Estimates, from a fitted model

Columns: ML-estimated forbidden gap [eV]; ML-estimated Debye temperature θ_D [kelvin]; ML-estimated highest optical phonon frequency [cm⁻¹]; ML-estimated thermal conductivity k [W/(m K)]
FeGa0.96Rh0.04TeO6 = 2.5 560 780 9
orthorhombic RbS5Sc3 (Pnma) = 2.2 340 390 2.4
WS0.2Se1.8 = 1.7 240 370 22
Rb2TeMo3O12 = 3.1 260 990 1.2
zirconium tantalum sulfide (Zr0.94Ta0.06S3) = 1.8 290 520 4.2
CuCr0.02Sb0.98Se2 = 1.0 210 230 1.5
Mn0.3Zn0.7SiN2 = 3.9 680 960 9
Cu0.12Ag0.88HgPS4 = 2.2 200 540 0.59
yttrium gallium bismuth sulfide (Y4GaBiS9) = 2.0 290 390 0.9
EuCsSe4Ge = 1.4 150 290 0.8
cubic lead barium selenide (Pb0.96Ba0.04Se) (Fm-3m) = 0.28 170 45 1.5
Sn3Ga2Li2GeSe9 = 1.7 200 360 0.8
La5O2PSe4 = 1.7 250 420 1.6
Si0.1Ti0.9O2 = 3.3 650 930 3.9
LaSbZn2O6 = 3.6 420 730 2.9
barium gadolinium indium oxide (Ba2GdInO5) = 3.8 320 650 1.9
Cr4Cd3Cu8P6S26 = 1.6 290 580 1.0
trigonal CaH1.6Ag0.4O2 (P-3m1) = 4.5 340 3300 3.9
Cl3Cs0.084RbTl0.756 = 2.7 140 300 0.55
zinc barium titanium oxide (Zn0.98Ba0.02TiO3) = 3.7 540 730 3.4
cubic thallium indium oxide (TlIn5O8) (Fd-3m) = 2.9 340 650 4.0
Tm6Gd2P2O9 = 1.8 360 610 2.2
H2W2Hg2O9 (C2/c) = 3.6 220 1800 1.3
samarium cadmium gallium sulfide (Sm3CdGaS7) = 2.7 280 390 1.0